Formula, Space group, Theory, Result
BaSiF6, Fm-3m, ML-hybrid DFT (HSE06), estimated band gap 9.59 eV
Sr2ZnUO6, Fm-3m, ML-DFT (r2SCAN), ion-clamped dielectric constant (r²SCAN) 4.35